# Surrogate-model predictions (not calculations)

Calculations on Y_K in ordered K0.5Na0.5P3 (P1) with ML-r2SCAN with HSE06 band edges (remark: further charges may be stable) yield a (+/0) charge transition level above the VBM of 1.3 eV.
Calculations on Nb_Hf in Ag2HfF6 (P-62m) with ML-r2SCAN with HSE06 band edges (remark: further charges may be stable) yield a (+/0) charge transition level above the VBM of 3.2 eV.
Calculations on H_i in hafnium disulfide (P6_3/mmc) with ML-r2SCAN+rVV10 with HSE06 band edges (remark: further charges may be stable) yield a (+/0) charge transition level above the VBM of 1.8 eV.
With ML-HSE06, we obtain for Cu_Ba in BaLaCuSe3 (Cmcm) (remark: further charges may be stable) a (+/0) charge transition level above the VBM of 0.0 eV.
With ML-r2SCAN with HSE06 band edges, we obtain for Ge on Ga's site in CaGa5PtO9 (P-3m1) (remark: further charges may be stable) a (+/0) charge transition level above the VBM of 1.4 eV.
Calculations on Cr_In in ordered In0.5Al0.5N (Pmc2_1) with ML-HSE06 (remark: further charges may be stable) yield a (+/0) charge transition level above the VBM of 1.6 eV.
With ML-DD-RSH-CAM, we obtain for V_S in TlGaGeS3 (P2_1/m) (remark: further charges may be stable) a (+/0) charge transition level above the VBM of 0.6 eV.
With ML-r2SCAN with HSE06 band edges, we obtain for Se on P's site in CdP2 (P43212) (remark: further charges may be stable) a (+/0) charge transition level above the VBM of 1.6 eV.
With ML-DD-RSH-CAM, we obtain for Ga_Ti in Ba4TiP4 (P4_2/nmc) (remark: further charges may be stable) a (+/0) charge transition level above the VBM of 0.3 eV.
With ML-HSE06, we obtain for interstitial O in SrSc2O4 (Cmcm) (remark: further charges may be stable) a (+/0) charge transition level above the VBM of 0.7 eV.
With ML-r2SCAN+rVV10 with HSE06 band edges, we obtain for Cs_i in CsTmPo2 (R-3m) (remark: further charges may be stable; 4f levels left out) a (+/0) charge transition level above the VBM of 1.5 eV.
With ML-r2SCAN with HSE06 band edges, we obtain for Se_P in MgCuP (Pnma) (remark: further charges may be stable) a (+/0) charge transition level above the VBM of 0.5 eV.